Estimated by a model fitted to DFT

- cubic Cu(111)/cubic Ir3Ge7(110) interface: estimated r2SCAN+rVV10 work of separation 2.5 J/m²
- hexagonal TiB2(10-12)/cubic PbSe(111) interface: estimated r2SCAN+rVV10 (remark: this method failed a lab check: work of separation) work of separation 2.2 J/m²
- orthorhombic RbO(011)/cubic CsAu(110) interface: estimated r2SCAN+rVV10 work of separation 0.2 J/m²
- tetragonal InGaP2(100) [zincblende (110)]/monoclinic Ca3WO6(10-1) interface: estimated r2SCAN+rVV10 work of separation 1.3 J/m²